Estimated by a model fitted to DFT

surrogate HSE06 gives Sn on B's site next to interstitial Li in h-BN (P63/mmc) a pairing energy (neutral defects, positive = bound) of 4 eV.

surrogate HSE06 predicts that the (Ta(In) + Ti(In)) complex in InGaZnO4 (indium gallium zinc oxide) (P2/m) (chemically ordered alloy) has a pairing energy (neutral defects, positive = bound) of -0.39 eV.

ML-estimated HSE06 gives O on As's site next to W on Ga's site in CuAu-I ordered InGaAs2 (P-4m2) (an ordered alloy) a pairing energy (O(As)^+1 + W(Ga)^+1 + 2 e⁻ -> (O(As)-W(Ga))^0, positive = bound) of 0.42 eV.

ML-estimated HSE06 predicts that the (Ni(Hf) + Sc(Hf)) complex in HfSiO4 (I4_1/amd) has a pairing energy (neutral defects, positive = bound) of 0.52 eV.

estimated HSE06 gives the (F(As) + Si(Ga)) complex in zinc-blende GaAs a pairing energy (neutral defects, positive = bound) of 0.77 eV.

ML-predicted HSE06 gives the (Ni(Ga) + F(i)) complex in hexagonal GaN a pairing energy (Fermi level at the conduction band minimum, positive = bound) of -0.25 eV.

ML-HSE06 gives the (F(i) + Li(i)) complex in diamond-cubic Ge (Fd-3m) a pairing energy (F(i)^-1 + Li(i)^+1 -> (F(i)-Li(i))^0, positive = bound) of 0.55 eV.

surrogate HSE06 predicts that the (Al(Ge) + Si(O)) complex in quartz-type GeO2 has a pairing energy (Al(Ge)^-1 + Si(O)^+4 -> (Al(Ge)-Si(O))^+3, positive = bound) of 4.19 eV.

ML-estimated HSE06 predicts that the (Pd(Si) + Cr(i)) complex in diamond cubic Si has a pairing energy (Pd(Si)^-1 + Cr(i)^+1 -> (Pd(Si)-Cr(i))^0, positive = bound) of 1.36 eV.

ML-predicted HSE06 predicts that Hf on Al's site next to I on O's site in α-Al2O3 (R-3c) has a pairing energy (Hf(Al)^+1 + I(O)^+1 -> (Hf(Al)-I(O))^+2, positive = bound) of -0.17 eV.

surrogate HSE06 gives the (P(N) + N(i)) complex in wurtzite AlN (P6_3mc) a pairing energy (P(N)^+1 + N(i)^+2 -> (P(N)-N(i))^+3, positive = bound) of 2.4 eV.

ML-predicted HSE06 gives the (W(In) + Co(i)) complex in bixbyite In2O3 a pairing energy (Fermi level at the host's own trapped hole's level, positive = bound) of -2.59 eV.

estimated HSE06 predicts that the (C(i) + Li(i)) complex in 4H-SiC has a pairing energy (C(i)^-1 + Li(i)^+1 -> (C(i)-Li(i))^0, positive = bound) of 1.93 eV.

ML-predicted HSE06 gives the (F(S) + Be(i)) complex in 2H-MoS2 a pairing energy (F(S)^0 + Be(i)^+1 -> (F(S)-Be(i))^+1, positive = bound) of 1.29 eV.

ML-HSE06 predicts that the (Zn(Si) + Zr(Si)) complex in β-Si3N4 has a pairing energy (Zn(Si)^-2 + Zr(Si)^0 -> (Zn(Si)-Zr(Si))^-2, positive = bound) of 0.17 eV.

surrogate HSE06 gives the (Va(Si) + K(i)) complex in alpha-quartz SiO2 (P3_221) a pairing energy (Va(Si)^-1 + K(i)^+1 -> (Va(Si)-K(i))^0, positive = bound) of 3.41 eV.

ML-estimated HSE06 predicts that the (Na(La) + H(i)) complex in hexagonal La2O3 (P-3m1) has a pairing energy (Na(La)^-2 + H(i)^+1 -> (Na(La)-H(i))^-1, positive = bound) of 0.71 eV.

estimated HSE06 predicts that the (Sc(Si) + Y(Si)) complex in Si2N2O (Cmc2_1) has a pairing energy (neutral defects, positive = bound) of 0.75 eV.

ML-HSE06 predicts that Nb on Ga's site next to interstitial Co in zinc-blende GaSb (F-43m) has a pairing energy (Fermi level at the valence band maximum, positive = bound) of 0.17 eV.

estimated HSE06 gives the (Pt(Ge) + Sn(Ge)) complex in zinc-blende Si0.5Ge0.5 (F-43m) (chemically ordered alloy) a pairing energy (Pt(Ge)^0 + Sn(Ge)^0 -> (Pt(Ge)-Sn(Ge))^0, positive = bound) of 0.14 eV.

ML-predicted HSE06 gives Be on In's site next to Hf on In's site in zinc-blende InP (F-43m) a pairing energy (neutral defects, positive = bound) of 1.64 eV.

surrogate HSE06 gives Na on Hf's site next to Ta on Hf's site in HfZrO4 (Pc) (an ordered alloy) a pairing energy (Fermi level in the middle of the gap, positive = bound) of 0.64 eV.

ML-estimated HSE06 predicts that the (I(O) + O(i)) complex in m-ZrO2 has a pairing energy (I(O)^+1 + O(i)^0 -> (I(O)-O(i))^+1, positive = bound) of 0.58 eV.

ML-HSE06 gives the (O(P) + P(i)) complex in zinc-blende GaP (F-43m) a pairing energy (neutral defects, positive = bound) of 2.32 eV.